Predictions of a model fitted to DFT for possibly hypothetical materials

Within ML-r2SCAN with HSE06's shift, glassy SiMgBaON (32.3 at.% Si, 2.9 at.% Mg, 1.5 at.% Ba, 51.9 at.% O and 11.4 at.% N) (remark: a learned potential made the glass; this method failed a lab check) is found to have a predicted Tauc gap of 5.82 eV. glassy SiNbON (26.1 at.% Si, 10.7 at.% Nb, 31.6 at.% O and 31.6 at.% N) was studied in ML-r2SCAN with HSE06's shift (remark: a learned potential made the glass; this method failed a lab check), where its predicted Tauc gap equals 3.33 eV. glassy boron niobium hafnium oxide (Nb/(B+Nb+Hf) = 0.24, Hf/(B+Nb+Hf) = 0.23) was studied in ML-r2SCAN with HSE06's shift (remark: a learned potential made the glass; this method failed a lab check), where its predicted Tauc gap equals 4.56 eV. Within ML-r2SCAN with HSE06's shift, glassy YAlPON (26.3 at.% Y, 9.5 at.% Al, 5.4 at.% P, 42.4 at.% O and 16.5 at.% N) (remark: a learned potential made the glass; this method failed a lab check) is found to have a predicted Tauc gap of 4.07 eV. glassy hafnium silicon tantalum oxide (Si/(Hf+Si+Ta) = 0.29, Ta/(Hf+Si+Ta) = 0.14) was studied in ML-r2SCAN with HSE06's shift (remark: a learned potential made the glass; this method failed a lab check), where its predicted Tauc gap equals 5.24 eV. amorphous Ga64Si27Zn9 oxide was studied in ML-r2SCAN with HSE06's shift (remark: a learned potential made the glass; this method failed a lab check), where its predicted Tauc gap equals 3.87 eV. Within ML-r2SCAN with HSE06's shift, glassy silicon aluminum zirconium oxide (Al/(Si+Al+Zr) = 0.2, Zr/(Si+Al+Zr) = 0.1) (remark: a learned potential made the glass; this method failed a lab check) is found to have a predicted Tauc gap of 5.91 eV. glassy Ga–Si–As–Te (12 at.% Ga, 9 at.% Si, 4 at.% As and 75 at.% Te) was studied in ML-r2SCAN with HSE06's shift (remark: a learned potential made the glass; this method failed a lab check), where its predicted Tauc gap equals 0.75 eV. glassy silicon aluminum phosphorus oxide (Al/(Si+Al+P) = 0.33, P/(Si+Al+P) = 0.09) was studied in ML-r2SCAN with HSE06's shift (remark: a learned potential made the glass; this method failed a lab check), where its predicted Tauc gap equals 6.79 eV. Within ML-r2SCAN with HSE06's shift, amorphous Sn34S49Ta17 (remark: a learned potential made the glass; this method failed a lab check) is found to have a predicted Tauc gap of 1.30 eV. glassy YAlON (25.1 at.% Y, 18.2 at.% Al, 40.3 at.% O and 16.4 at.% N) was studied in ML-r2SCAN with HSE06's shift (remark: a learned potential made the glass; this method failed a lab check), where its predicted Tauc gap equals 3.89 eV. amorphous Ge46Sb16Te38 was studied in ML-r2SCAN with HSE06's shift (remark: a learned potential made the glass; this method failed a lab check), where its predicted Tauc gap equals 0.33 eV. Within ML-r2SCAN with HSE06's shift, glassy SiBON (27.3 at.% Si, 10.6 at.% B, 45.3 at.% O and 16.8 at.% N) (remark: a learned potential made the glass; this method failed a lab check) is found to have a predicted Tauc gap of 5.57 eV. glassy hafnium magnesium lanthanum oxide (Mg/(Hf+Mg+La) = 0.19, La/(Hf+Mg+La) = 0.04) was studied in ML-r2SCAN with HSE06's shift (remark: a learned potential made the glass; this method failed a lab check), where its predicted Tauc gap equals 5.57 eV. amorphous S75Zr25 oxide was studied in ML-r2SCAN with HSE06's shift (remark: a learned potential made the glass; this method failed a lab check), where its predicted Tauc gap equals 5.39 eV. Within ML-r2SCAN with HSE06's shift, glassy titanium zirconium silicon oxide (Ti0.63Zr0.29Si0.08O2) (remark: a learned potential made the glass; this method failed a lab check) is found to have a predicted Tauc gap of 4.17 eV.